# Surrogate-model predictions for known or invented materials (not first-principles results)

Calculations on Ag2BrCl (P3m1) with ML-r2SCAN with spin–orbit coupling yield a band gap Eg including spin-orbit coupling (r2SCAN) of 1.41 eV.

Calculations on Ba4InTaO8 (C2) with ML-r2SCAN with spin–orbit coupling yield a band gap Eg including spin-orbit coupling (r2SCAN) of 3.98 eV.

With ML-r2SCAN with spin–orbit coupling, we obtain for NaCa2Hf3SN5 (C2) a band gap Eg including spin-orbit coupling (r2SCAN) of 1.54 eV.

With ML-r2SCAN with spin–orbit coupling, we obtain for BaZrP2O8 (C2/m) a band gap Eg including spin-orbit coupling (r2SCAN) of 4.90 eV.

With ML-r2SCAN with spin–orbit coupling, we obtain for ScGe4H7Se7O4 (Cmcm) a band gap Eg including spin-orbit coupling (r2SCAN) of 1.52 eV.

With ML-r2SCAN with spin–orbit coupling, we obtain for tetragonal In2Te2S (I4_1md) a band gap Eg including spin-orbit coupling (r2SCAN) of 1.43 eV.

With ML-r2SCAN with spin–orbit coupling, we obtain for monoclinic Y2ScRhO6 (P2_1/c) a band gap Eg including spin-orbit coupling (r2SCAN) of 2.20 eV.

With ML-r2SCAN with spin–orbit coupling, we obtain for monoclinic C18H16N2PtSe2 (P2/c) a band gap Eg including spin-orbit coupling (r2SCAN) of 1.68 eV.

With ML-r2SCAN with spin–orbit coupling, we obtain for AgGaAl4S8 (R3m) a band gap Eg including spin-orbit coupling (r2SCAN) of 1.12 eV.

Calculations on cubic Cs2LiSbBr6 (Fm-3m) with ML-r2SCAN with spin–orbit coupling yield a band gap Eg including spin-orbit coupling (r2SCAN) of 2.50 eV.

With ML-r2SCAN with spin–orbit coupling, we obtain for monoclinic Sn2GeO4 (P2_1/c) a band gap Eg including spin-orbit coupling (r2SCAN) of 2.34 eV.

With ML-r2SCAN with spin–orbit coupling, we obtain for triclinic Rb3Tl24H30C3N13 (P-1) a band gap Eg including spin-orbit coupling (r2SCAN) of 1.04 eV.

Calculations on trigonal AgSrGaF6 (P-31c) with ML-r2SCAN with spin–orbit coupling yield a band gap Eg including spin-orbit coupling (r2SCAN) of 2.85 eV.

With ML-r2SCAN with spin–orbit coupling, we obtain for orthorhombic BaCaZnP2 (Cmc2_1) a band gap Eg including spin-orbit coupling (r2SCAN) of 0.67 eV.

Calculations on monoclinic BaSnAs2 (P2) with ML-r2SCAN with spin–orbit coupling yield a band gap Eg including spin-orbit coupling (r2SCAN) of 0.63 eV.

With ML-r2SCAN with spin–orbit coupling, we obtain for cubic Ba3CdF8 (Pm-3m) a band gap Eg including spin-orbit coupling (r2SCAN) of 5.55 eV.